Approximate values from a learned model.

We ran ML-r2SCAN meta-GGA on In<sub>2</sub>Rh<sub>8</sub>As (P4/mmm) and found that its widest gap in the phonon density of states is 4 cm⁻¹.
We ran ML-r2SCAN meta-GGA on ZrHfN (P-3m1) and found that its mean atomic volume is 16 Å3/atom.
We ran ML-r2SCAN meta-GGA on Sn<sub>2</sub>Pu (I4<sub>1</sub>/amd) and found that its elastic constant C<sub>44</sub> is 30 GPa.
When MnInO<sub>5</sub>As (Pnnm) is calculated with ML-r2SCAN+U, the splitting between the top valence band and the next same-spin band is 0.01 eV.
We ran ML-r2SCAN+U on La2FeCO6 (P-1) and found that its bulk modulus (K) is 126 GPa.
When Cs2Hg(CO3)2 (C2/m) is calculated with ML-r2SCAN shifted to the HSE06 gap, the zero-frequency electronic birefringence Δn(0) is 0.25.
When Na2RuCl6 (P-1) is calculated with ML-r2SCAN+rVV10 shifted to the HSE06 gap, the static index of refraction (electronic only) is 2.0.
When Au<sub>4</sub>Ag<sub>4</sub>NbTi (C2) is calculated with ML-r2SCAN meta-GGA, the ρ·λ is 18 ×10⁻¹⁶ Ω m².
When HfBe<sub>2</sub>SiSb<sub>4</sub> (I-4) is calculated with ML-r2SCAN meta-GGA, the magnetization M is 0.00 Bohr magnetons per atom.
We ran ML-r2SCAN meta-GGA on Ru<sub>2</sub>LaP<sub>2</sub> (P6<sub>3</sub>/m) and found that its ε<sub>2</sub>^inter(0.5 eV) is 30.
We ran ML-r2SCAN meta-GGA on Rh<sub>7</sub>Ru<sub>7</sub>Zn<sub>8</sub>Al<sub>3</sub>Zr<sub>7</sub>La<sub>3</sub> (P-3m1) and found that its maximum plasma frequency is 2.9 eV.
When CaNi2O2 (I41/amd) is calculated with ML-r2SCAN+rVV10, the maximum on-site magnetic moment is 0.8 μ_B.
When C on As's site in PtAs2 (Pa-3) (in the growth that favours it most) is calculated with ML-r2SCAN with HSE06 band edges (remark: further charges may be stable), the E<sub>form</sub> at the VBM (q = -1) is 3.7 eV.
We ran ML-r2SCAN meta-GGA on ZnRu<sub>2</sub>YLa (R3) and found that its lowest bulk plasmon energy is 12 eV.
We ran ML-r2SCAN meta-GGA on Sc<sub>5</sub>Co<sub>3</sub>Si<sub>12</sub>Ni<sub>4</sub>Ir<sub>7</sub> (Cmm2) and found that its elastic constant C<sub>33</sub> is 326 GPa.
We ran ML-HSE06 hybrid DFT on HfBa<sub>4</sub>N<sub>4</sub> (Pnn2) and found that its estimated band gap with SOC is 1.9 eV.
We ran ML-r2SCAN meta-GGA on Sn<sub>3</sub>Ca<sub>9</sub>As<sub>2</sub> (P-3m1) and found that its electronic density of states N(E<sub>F</sub>) with SO coupling is 0.39 per eV per atom.
When Ru(0001) on ZrSi2(001) (C49 structure) is calculated with ML-r2SCAN+rVV10 (remark: this method failed a lab check), the contact angle is 71 °.
When LuErSi<sub>2</sub>O<sub>7</sub> (P-31c) is calculated with ML-r2SCAN shifted to the HSE06 gap, the photon energy hν at the 10 per micron onset of direct absorption is 7.8 eV.
When AuNi<sub>4</sub>Zr (F-43m) is calculated with ML-r2SCAN meta-GGA, the ε<sub>2</sub>^inter(1 eV) is 63.
When SrMnAs<sub>2</sub>O<sub>8</sub> (C2/m) (at T = 300 K) is calculated with ML-r2SCAN+U, the frequency below which phonons contribute 90% of κ<sub>L</sub> is 357 cm⁻¹.
When KFeSbO4 (Pnma) is calculated with ML-r2SCAN+U, the elastic constant C<sub>13</sub> is 53 GPa.
When InScNa<sub>6</sub>S<sub>6</sub> (I4<sub>1</sub>/amd) is calculated with ML-r2SCAN+rVV10 shifted to the HSE06 gap, the estimated absorption edge offset above E<sub>g</sub> is 0.27 eV.
When Sc<sub>5</sub>Si<sub>3</sub>(10-10) grown on Y<sub>2</sub>O<sub>3</sub>(110) is calculated with ML-r2SCAN+rVV10, the interfacial dipole is 2.0 eV.